These notes report only estimates from a machine-learned model of what the named methods would give, not calculations or measurements. Some random noise has been added.

The best-site segregation energy (interface minus semiconductor interior) that surrogate r2SCAN assigns to an extra vanadium atom between lattice sites at the interface that Ge(111) forms with Cr (remark: an idealized interface) is -2.7 eV.
Here the relaxed separation work (lower of the values for leaving the impurity on the film or on the substrate) for Mo(110) on Ta3N5(110) with 10.7 S atoms per square nanometre where the two meet (remark: this method failed its lab check) is given by surrogate r2SCAN+rVV10 as 0.6 J/m2.
In the case of substitutional Se on the Si site at the buried interface of YGe-covered SiGe(100) (remark: an idealized interface), the interface segregation energy from surrogate r2SCAN is -3.03 eV.
What does surrogate r2SCAN+rVV10 give for the work of separation of Y2O3(110) coated with Mo(110), with 6.3 atoms/nm² of Mn at the boundary (remark: this method failed a lab check: a work of adhesion's change between two substrates)? 2.5 J/m2.
Question: For a substitutional niobium impurity paired with cobalt in an interstitial position (Nb(Ge)–Co(i)) in α-Ge, what is the binding energy (positive if they attract) (between neutral defects) in surrogate HSE06? Answer: 1.45 eV.
